Estimated by a model fitted to DFT

Crystal	Theory	Remark	Ideal work of separation (W_sep) [J/m²]
tetragonal PbClF(001) deposited on rhombohedral RbLuSe2(10-11)	surrogate r2SCAN+rVV10	-	0.22
H-phase Ti2AlN(10-10) deposited on tetragonal SnO2(101)	surrogate r2SCAN+rVV10	this method failed a lab check: work of separation	2.85
Pm-3n V3Sn(100) on R-3m BaNiF6(10-10)	surrogate r2SCAN+rVV10	this method failed a lab check: work of separation	3.2
tetragonal NbPd3(101) deposited on rhombohedral Bi(01-15)	surrogate r2SCAN+rVV10	-	2.54
trigonal TiTe2(0001) deposited on trigonal MgCl2(0001)	surrogate r2SCAN+rVV10	this method failed a lab check: work of separation	0.24
pyrite CuS2(110) deposited on cubic RuSi(110)	surrogate r2SCAN+rVV10	this method failed a lab check: work of separation	2
hexagonal TaS2(0001) deposited on AlB2-type ThNi2(10-10)	surrogate r2SCAN+rVV10	-	2.64
rhombohedral RbDyO2(0001) deposited on orthorhombic LaYO3(110)	surrogate r2SCAN+rVV10	-	0.73
Pm-3m NiAl(111) on P41212 SiO2(001)	surrogate r2SCAN+rVV10	this method failed a lab check: work of separation	2.24
cubic FeRh(111) deposited on body-centered cubic Ra(110)	surrogate r2SCAN+rVV10	-	2.12
cubic NaCl(100) deposited on rhombohedral La4Ti3O12(0001)	surrogate r2SCAN+rVV10	-	0.53
P63/mcm Hf5Ge3(10-10) on Fm-3m Ca(100)	surrogate r2SCAN+rVV10	-	1.88